Learned estimates of DFT results for known or invented materials (not simulated directly)

| formula | symmetry | functional | result |
|---|---|---|---|
| Ba₂AgAl₄V₃ | P4̄m2, no. 115 | ML-r2SCAN | predicted Eg^SOC 0.00 eV |
| Al₆MoO₁₂ | C2, no. 5 | ML-r2SCAN | predicted direct-gap volume deformation potential aV -1.27 eV |
| AgAl₃Sb₂Te₂ | P4̄m2, no. 115 | ML-r2SCAN+rVV10 and r2SCAN | electron Fröhlich parameter αe 0.173 |
| GeNbSbO₅ | P2₁/c, no. 14 | ML-r2SCAN | valence-band separation Ev1 − Ev2 0.008 eV |
| WYAl₂ | P4mm, no. 99 | ML-r2SCAN | transverse wave speed cT 3.01 km/s |
| CaCo₂ZnF₈ | P1̄, no. 2 | ML-r2SCAN | gravimetric heat capacity at constant volume (298 K) 0.689 J/g·K |
| AlHf₃N₅ | R3̄m, no. 166 | ML-r2SCAN | cohesive energy of the solid 6.87 eV/atom |
| CaAlPb | P2/c, no. 13 | ML-r2SCAN | imaginary part of the interband dielectric function at 0.75 eV 20.4 |
| ScTi₇O₁₂ | Pca2₁, no. 29 | ML-r2SCAN | visible transmittance T_vis at a film thickness of 10 nm 70.3 % |
| Sc3V6C8 | P31m | ML-r2SCAN | R(650 nm) 51.0 % |
| Ru₄Se₃ | R3̄m, no. 166 | ML-r2SCAN+D4 | density 8.62 g/cm^3 |
| BaLaNb₂O₃N₃ | Pmc2₁, no. 26 | ML-r2SCAN shifted to the HSE06 gap | predicted E_onset − Eg 0.397 eV |